Estimates from a network trained on simulations for real and hypothetical materials (not simulated directly).

- triclinic HgRb2I4 (P-1): ML-DD-r2SCANH with spin-orbit coupling DD-r²SCANH direct–fundamental gap difference Eg,dir − Eg 0.00 eV
- monoclinic Al3Pt2MgCa2 (Cm): ML-r2SCAN maximum plasma energy ħω_p 5.0 eV
- hexagonal CuErGe (P63mc): ML-r2SCAN bulk modulus of elasticity 96 GPa
- monoclinic Cd2Nb2O7 (cadmium niobate) (C2): ML-r2SCAN shifted to the HSE06 gap direct-transition absorption onset at α = 1 × 10⁴ cm⁻¹ 4.5 eV